Predictions of a model fitted to DFT for possibly hypothetical materials (not simulated directly):

[ML-TASK] AsLiSe4Zn (I-4): predicted Eg = 1.8 eV
[ML-r2SCAN+rVV10 with HSE06 band edges] β-MoTe2(001) on a h-YInO3(10-10) substrate (remark: this method failed a lab check): barrier height ΦBn = 1.9 eV
[ML-r2SCAN+rVV10] bismuth (R-3m), S as a dilute alloying solute: solution energy referenced to the solute's elemental chemical potential = 0.3 eV
[ML-r2SCAN with HSE06 band edges] GaN(10-10) covered by Nb5Si3 (remark: this method failed a lab check): barrier height ΦBn = 0.9 eV
[ML-r2SCAN+rVV10] YScS2 (R-3m), (11-23) surface: surface energy γ = 1.0 J/m²
[ML-r²SCAN] ZrSc5Ta15Ga12Pt4 (Pmmm): heat of formation = -0.5 eV atom⁻¹
[ML-r2SCAN+D3] calcium-antimony glass (25 at.% Ca and 75 at.% Sb) (remark: a learned potential made the glass): formation energy = -0.6 eV atom⁻¹
[ML-r2SCAN on a learned potential's paths] NbRuTa6 (I4/mmm), migration of the Ru interstitial, path: the easiest: migration barrier Em = 0.6 eV
[ML-r²SCAN] Ba2Pd6GeB (R-3m): room-temperature resistivity = 47 μΩ·cm
[ML-r²SCAN] Si0.59La0.41O1.79 glass (remark: a learned potential made the glass): zero-frequency dielectric constant = 12
[ML-r2SCAN+rVV10] Pd(001)/NiSi2(110) (fluorite structure) (remark: this method failed a lab check): separation work = 4.3 J/m²
[ML-r2SCAN+rVV10] R-3m Sb(0001) on P42/mbc PdSe(001) (remark: this method failed a lab check): ideal work of separation (W_sep) = 0.9 J/m²